Estimated by a model fitted to DFT

compound, space group, system, functional, migration barrier [eV]
ZnSe, -, "interstitial As (As_i) diffusion, singly positive", ML-DFT (r2SCAN), 0.59
YOF, R-3m, "vanadium migration by the interstitial mechanism, rhombohedral, charge +5", ML-hybrid DFT (HSE06), 2.27
orthorhombic Si2N2O, Cmc2_1, "interstitial B (B_i) diffusion, singly positive", ML-DFT (r2SCAN), 1.52
β-Si3N4, P6_3/m, "interstitial Ga (Ga_i) diffusion, triply positive", estimated DFT (r2SCAN), 0.11
3C-SiC, F-43m, "interstitial Ta (Ta_i) diffusion, doubly positive", ML-predicted hybrid DFT (HSE06), 1.9
bulk 2H-WSe2, P6_3/mmc, "interstitial Hf (Hf_i) diffusion, doubly positive", ML-DFT (r2SCAN), 1.75
GaN, -, "interstitial Mn (Mn_i) diffusion, triply positive", ML-DFT (r2SCAN), 1.28
ZrO2, P21/c, "As migration by the interstitial mechanism, monoclinic, charge +1", ML-predicted DFT (r2SCAN), 2.76
MgO, -, "O-vacancy-assisted migration of O-site P, singly negative", surrogate DFT (r2SCAN), 4.78
corundum Al2O3, R-3c, "interstitial As (As_i) diffusion, triply positive", estimated DFT (r2SCAN), 3.17
zircon-type ZrSiO4, I4_1/amd, "interstitial Ni (Ni_i) diffusion, singly positive", ML-predicted hybrid DFT (HSE06), 0.31
GaSb, -, "interstitial Hf (Hf_i) diffusion, singly positive", ML-estimated DFT (r2SCAN), 1.72
LiTaO3, R3c, "Hf migration by the interstitial mechanism, rhombohedral, charge +4", ML-hybrid DFT (HSE06), 2.45
InP, F-43m, "Ti migration by the interstitial mechanism, zinc-blende, charge 0", estimated hybrid DFT (HSE06), 1.18
GaP, -, "Ga-vacancy-assisted migration of Ga-site Cd, net charge -4", estimated DFT (r2SCAN), 2.08
bixbyite Sc2O3, Ia-3, "interstitial S (S_i) diffusion, doubly negative", ML-predicted DFT (r2SCAN), 1.9
rutile TiO2, P4_2/mnm, "Ti-vacancy-assisted migration of Ti-site Y, net charge -5", ML-predicted DFT (r2SCAN), 2.01
monoclinic HfO2, P2_1/c, "Hf-vacancy-assisted migration of Hf-site Cd, net charge -6", ML-estimated DFT (r2SCAN), 2.49
C, Fd-3m, "W migration by the vacancy mechanism, diamond-cubic, on C's site, paired with a vacancy of C, charge -2", ML-estimated DFT (r2SCAN), 7.93
fluorite-type CaF2, Fm-3m, "F-vacancy-assisted migration of F-site I, singly negative", ML-predicted DFT (r2SCAN), 2.98
rutile SnO2, P4_2/mnm, "interstitial S (S_i) diffusion, net charge 0", estimated hybrid DFT (HSE06), 0.78